Source of all values: a machine-learned model estimating the named method's output, not calculations or measurements. Some random noise has been added.

Next is an interstitial Au atom next to one Mo atom in place of a host Hf atom in monoclinic HfO2, where estimated HSE06 puts the binding energy (drop in energy from two distant neutral defects to one neutral pair) at 1.2 eV.
What does estimated HSE06 give for the binding energy (neutral pair relative to its separate neutral parts, positive if bound) of Ge substituting for Ga adjacent to the H_Sb substitutional defect in zinc-blende GaSb? about 1.5 eV.
Method: estimated HSE06; property: binding energy; structure: the vanadium-on-Ce substitution and interstitial Li on neighbouring sites in CeO2 (Fm-3m) (remark: all defects neutral); value: 2.1 eV.
Evaluating the binding energy (separated minus paired, all defects neutral) for one Ni atom in place of a host C atom and interstitial H side by side in diamond with estimated HSE06 gives 3.63 eV.
The predicted pairwise binding energy for Si at a site normally held by P and vanadium at a site normally held by In in adjacent positions in the zinc-blende InP lattice (remark: all defects neutral), using estimated HSE06, is about 1.0 eV.
The pair dissociation energy (energy needed to split the neutral pair into isolated neutral defects) that estimated HSE06 assigns to an adsorbed Hf atom and an extra Pd atom on the monolayer on neighbouring sites in monolayer WS2 is about 1.38 eV.
The defect binding energy (pair and separate parts all uncharged, positive means bound) obtained with estimated HSE06 for the nearest-neighbour configuration of substitutional B on the Ce site and Y occupying one Ce site in CeO2 (Fm-3m) is about 0.8 eV.
Question: For the nearest-neighbour configuration of a single Sn atom replacing Zn and H substituting for Te in zinc-blende ZnTe (remark: all defects neutral), what is the pairwise binding energy in estimated HSE06? Answer: 2.2 eV.
Turning to ZnSe containing a single Ag interstitial and a single Pd interstitial as nearest neighbours, the estimated HSE06 neutral complex binding energy amounts to 0.89 eV.
Checked the estimated HSE06 neutral complex binding energy for an empty W lattice site immediately neighbouring a single Ta adatom in monolayer WS2 and got about 7.25 eV.
With estimated HSE06, the pair stabilization energy (energy saved by combining two neutral defects into a neutral complex) for a single La atom replacing Ti and W occupying one Ti site side by side in SrTiO3 (I4/mcm) is 1.12 eV.
Modelling an extra C atom between lattice sites with an interstitial S atom as its nearest neighbour in Al2O3 (C2/m) with estimated HSE06, one finds that the pair binding energy (energy of the isolated neutral defects minus that of the neutral pair) is 2.52 eV.
The estimated HSE06 functional places the binding energy (separated minus paired, all defects neutral) for Cu at an interstitial site in the first coordination shell of an interstitial Cl atom in bulk 2H-MoS2 at 0.8 eV.
The estimated HSE06 pair binding energy (neutral charge states, negative if unbound) for the first-neighbour pair formed by the Zr-on-B substitution and substitutional Se on the N site in cubic BN is -0.2 eV.
Checked the estimated HSE06 neutral-state binding energy for a pair of adjacent defects in ZnTe (F-43m) comprising the F_i defect and one Y atom in place of a host Zn atom and got 3.53 eV.
Estimated HSE06 predicts the binding energy (separated minus paired, all defects neutral) for In substituting for Zn next to Bi on the O sublattice in ZnO (P63mc) to be about 0.58 eV.
Using estimated HSE06, we find that the neutral-pair binding energy (positive when the pair is more stable than its separate neutral parts) for interstitial N as a nearest neighbour of an empty Zn lattice site in ZnS (F-43m) is 2.7 eV.
Estimated HSE06 | interstitial Cu adjacent to Sb substituting for Te in ZnTe | binding energy (cost of moving the two defects far apart, all species neutral) | about 2.25 eV
